Machine-learning estimates for real and hypothetical materials (not calculations).

Pm-3m NiAl(111) on Pnma BiAlO3(100) by ML-r2SCAN+rVV10 with HSE06 band edges (remark: this method failed a lab check) => electron barrier 0.88 eV
GaAs(110) contacted by TiAl3(101) by ML-r2SCAN+rVV10 with HSE06 band edges (remark: this method failed a lab check) => electron barrier 0.61 eV
AgCd2GaS4(010) contacted by PtSb(10-10) by ML-r2SCAN+rVV10 with HSE06 band edges (remark: this method failed a lab check) => electron barrier 0.90 eV
InGaZnO4(11-20) contacted by Ni3N(10-11) by ML-r2SCAN+rVV10 with HSE06 band edges (remark: this method failed a lab check) => electron barrier 0.27 eV